At the ML-r2SCAN+rVV10 level, glassy scandium niobium sodium oxide (Nb/(Sc+Nb+Na) = 0.27, Na/(Sc+Nb+Na) = 0.17) (remark: a learned potential made the glass) shows a formation energy E_f of -3.33 eV per atom. According to ML-DFT-r2SCAN, Ce4MgN5 (space group I4/mmm) has a G of 76 GPa.